WNi2Pd6 in C2/m by ML-r²SCAN, quasi-harmonic to first order => r²SCAN orientation-averaged coefficient of linear thermal expansion at 300 K 11.5 ×10⁻⁶ K⁻¹
Ru₉VTiTa in Cm by ML-r²SCAN => unscreened plasma frequency 4.46 eV
orthorhombic IrGe(101)/cubic ZnS(111)A stack by ML-r²SCAN+rVV10 (remark: this method failed a lab check) => interfacial work of separation 1.31 J/m2
Cu(111)/Ca-terminated orthorhombic perovskite-type CaTiO₃(010) by ML-r²SCAN+rVV10 with HSE06 band edges => φBn 1.18 eV
TaB₂/3C-SiC(100) metal-semiconductor junction by ML-r²SCAN with HSE06 band edges (remark: this method failed a lab check) => φBn 0.51 eV
tetragonal NbO₂(100)/orthorhombic As₂SO₆(001) heterojunction by ML-r²SCAN+rVV10 with HSE06 band edges => valence band offset ΔEv (positive if lower in As₂SO₆) 2.98 eV
Os(0001) on AlN(10−10) (wurtzite structure) by ML-r²SCAN+rVV10 (remark: this method failed a lab check) => interfacial work of separation 2.70 J/m2
Sn₂PtCo in P3̄m1 by ML-r²SCAN => predicted VBM–CBM gap 0.00 eV
film of B2 YAg(110) on orthorhombic P(010) by ML-r²SCAN+rVV10 with HSE06 band edges (remark: this method failed a lab check) => φBn 0.24 eV
Mo₂Ga₂NbTaO₁₂ in P1 by ML-r²SCAN+U (remark: without LO-TO splitting) => top zone-centre optical mode 848 1/cm
monoclinic MnPS₃(001)/cubic HfPdSn(110) heterojunction by ML-r²SCAN+rVV10 with HSE06 band edges => valence band offset ΔEv (positive if lower in HfPdSn) -1.71 eV
monolayer GaTe on Tl(10-10) by ML-r²SCAN+rVV10 => unrelaxed work of adhesion 0.34 J/m2
SnAl₂GeF₁₀ in P4̄m2 by ML-r²SCAN+U and HSE06 => high-frequency relative permittivity 2.49
interface of GaAs with Cd₀.₃₁₂₅Mg₀.₆₈₇₅Se on GaAs(001) by ML-HSE06 + SOC (remark: this method failed a lab check) => valence band offset ΔEv (positive if lower in Cd₀.₃₁₂₅Mg₀.₆₈₇₅Se) 1.32 eV
film of cubic CoSi₂(111) on tetragonal AlGaAs₂(100) [zincblende (110)] by ML-r²SCAN+rVV10 with HSE06 band edges (remark: this method failed a lab check) => φBn 0.76 eV
BaHfP2 in P4/nmm by ML-r²SCAN => E_f -1.31 eV/atom
monolayer PtSe2 on Ag(100) by ML-r²SCAN+rVV10 => unrelaxed work of adhesion 0.91 J/m2
amorphous Sr₀.₉Hf₀.₁O₁.₁/1L-WSe₂ interface by ML-r²SCAN with hybrid band edges (remark: a learned potential made the glass; this method failed a lab check) => electron injection barrier 2.59 eV
amorphous In86Si8N6 oxide by ML-r²SCAN+rVV10 (remark: a learned potential made the glass) => E-modulus 104 GPa
FeCd₇NdO₁₀ in P4₂22, (101) face by ML-r²SCAN (remark: 4f levels left out) => E_vac − E_VBM 4.90 eV
indium metal (In) in I4/mmm, dilute limit of Sc doping by ML-r²SCAN => heat of solution with respect to the pure elemental solute -0.90 eV
TaY deposited on amorphous Al₂O₃ by ML-r²SCAN (remark: a learned potential made the glass; this method failed a lab check) => effective work function (EWF) 3.39 eV
Cr/ZnO(0001̄) metal-semiconductor junction by ML-r²SCAN => interface energy E_int -0.09 J/m2
crystalline TaTi on amorphous HfO2 with 4.5 O/nm² between them by ML-r²SCAN (remark: a learned potential made the glass; this method failed a lab check) => effective work function (EWF) 3.74 eV
Hf₄ThN₆ in Cmcm by ML-r²SCAN => intrinsic resistivity at 300 K 49 micro-ohm cm
Ga₂NiCo₂ in I4/mmm, (001) face by ML-r²SCAN+rVV10 => γ_surf 2.10 J/m2
boron calcium silicon oxide glass (Ca/(B+Ca+Si) = 0.36, Si/(B+Ca+Si) = 0.1) by ML-r²SCAN+rVV10 (remark: a learned potential made the glass) => E-modulus 61 GPa
Zr(0001)/wurtzite-type ZnO(101̄0) by ML-r²SCAN+rVV10 with HSE06 band edges => φBn -0.25 eV
interface of β-Al₁.₅In₀.₂₅Ga₀.₂₅O₃ with β-Al₀.₇₅Ga₁.₂₅O₃ on β-Al₀.₅In₀.₂₅Ga₁.₂₅O₃(010) by an ML model of a dielectric-dependent hybrid + SOC (remark: this method failed a lab check) => valence band offset ΔEv (positive if lower in β-Al₀.₇₅Ga₁.₂₅O₃) -0.23 eV
ZrNbPd6 in P63/mmc, (10-11) surface by ML-r²SCAN => γ_surf 1.99 J/m2
indium orthovanadate (InVO₄) in C2/c, (010) face by ML-r²SCAN => E_vac − E_VBM 8.09 eV
PtZn on AlN(0001) by ML-r²SCAN => interface energy E_int 1.91 J/m2